Surrogate-model predictions for materials that may not exist.

Compound; Symmetry; System; Functional; Remark; Result
a-(HfO2)0.497(BaO)0.346(La2O3)0.081(SiO2)0.076; -; -; ML-r²SCAN+rVV10; a learned potential made the glass; formation energy per atom -3.6 eV/atom
NiMgCuF6; P42nm; -; ML-r²SCAN+U; -; hole effective mass 12 m_0
AuNb3; Pm-3n; (3 2 1) surface plane; ML-r²SCAN+rVV10; -; vacuum work function 4.1 eV
B2P3N7; P-421m; -; ML-r2SCAN meta-GGA; -; B0 261 GPa
Fm-3m MgS(100) on Pnma GeS(100), fit 3; -; -; ML-r²SCAN+rVV10 with HSE06 band edges; -; valence-band edge of the film above that of the substrate -0.8 eV
a-(ZnO)0.908(GeO2)0.071(Ga2O3)0.02; -; -; ML-r²SCAN+rVV10; a learned potential made the glass; density ρ 5.4 g/cm3
AuIn2/Si(111), with interfacial O; -; -; ML-r²SCAN with HSE06 band edges; this method failed a lab check; n-type barrier height 0.7 eV
Al(Li) alloy at 900 K; -; -; ML-r2SCAN meta-GGA; -; free energy of grain boundary segregation -0.2 eV
a-(B2O3)0.515(TiO2)0.485; -; -; ML-r2SCAN meta-GGA; a learned potential made the glass; static dielectric constant 8
Pb2Ba; I4/mmm; (1 0 0) surface plane; ML-RPBE; -; RPBE ΔE_ads(*N) 1.1 eV
Mo(110) on top of C54-type TiSi2(010); -; -; ML-r²SCAN+rVV10; this method failed a lab check; work of separation (WoS) 4.3 J m⁻²
Pd6Co10V4Hf; Imm2; -; ML-r2SCAN meta-GGA; -; estimated energy band gap 0.0 eV
Au3K2CsSb2; R-3m; -; ML-r2SCAN meta-GGA; -; electronic part of the relative permittivity (εel) 9
BiNbZr2; P4/mmm; (1 1 0) surface plane; ML-r2SCAN meta-GGA; -; surface energy σ 1.2 J m⁻²
a-(La2O3)0.333(ZrO2)0.507(HfO2)0.16; -; -; ML-r²SCAN with HSE06's shift; "a learned potential made the glass; this method failed a lab check"; estimated Tauc bandgap Eg 5.2 eV
lanthanum borate (LaBO3); R3c; temperature: 300; ML-r2SCAN meta-GGA; -; r2SCAN-BTE orientationally averaged lattice thermal conductivity at 300 K in the isotopically pure limit 2.6 W/(m·K)
Ca0.5Pb0.5HfO3/BaSnO3 on KTa0.5Sb0.5O3(001); -; -; an ML model of a dielectric-dependent hybrid+SOC; this method failed a lab check; conduction-band edge of the second layer above that of the first layer -2.5 eV
V(110) on top of BaO(110); -; -; ML-r²SCAN+rVV10 with HSE06 band edges; -; n-type barrier height -0.2 eV
Nb3Sn on Si(110), with segregated Ga; -; -; ML-r²SCAN with HSE06 band edges; this method failed a lab check; n-type barrier height 0.4 eV
C24H22Cu2F2Si4; P-1; -; ML-r²SCAN+rVV10; -; hole effective mass 9 m_0
monolayer HfS2 on Ir(110); -; -; ML-r²SCAN+rVV10 with HSE06 band edges; this method failed a lab check; n-type barrier height 0.6 eV
CdSbF5; P-1; -; ML-r²SCAN+rVV10; -; electron band mass 0.9 m_0
Hf2Au2O5; Pmn21; -; ML-r2SCAN meta-GGA; -; plasma energy 1.3 eV
Mg3B2; R-3m; -; ML-r2SCAN meta-GGA; -; bulk resistivity at room temperature 8 uOhm cm
PtSn/H-terminated diamond(111); -; -; ML-r2SCAN meta-GGA; -; interface energy E_int 0.0 J m⁻²
Ca0.5Pb0.5HfO3/Ba0.5Sr0.5Zr0.75Sn0.25O3 on Ca0.5Pb0.5HfO3(001); -; -; an ML model of a dielectric-dependent hybrid+SOC; this method failed a lab check; conduction-band edge of the second layer above that of the first layer 0.1 eV
NiFe2; Pnma; (0 1 0) surface plane; ML-r2SCAN meta-GGA; -; vacuum work function 4.6 eV
aluminum niobate (AlNbO4); C2/m; Al vacancy migration, ion charge: 2, path: the easiest; ML-r²SCAN on a learned potential's paths; -; migration barrier 1.8 eV
ZnCa2N2; I4/mmm; C replacing N, at the defect's most favorable μ limit; ML-r²SCAN with HSE06 band edges; further charges may be stable; defect formation energy E^f for a mid-gap Fermi level 2.7 eV
Bi(01-12) on a Bi2MgO6(100) substrate; -; -; ML-r²SCAN+rVV10 with HSE06 band edges; this method failed a lab check; n-type barrier height -0.9 eV
SrO2(001)/Te2O5(001) heterojunction; -; -; ML-r²SCAN+rVV10 with HSE06 band edges; -; valence-band edge of the film above that of the substrate 1.8 eV
CaMg7Cd24Se32; Fmm2; -; ML-HSEsol; -; ΔHf -0.9 eV/atom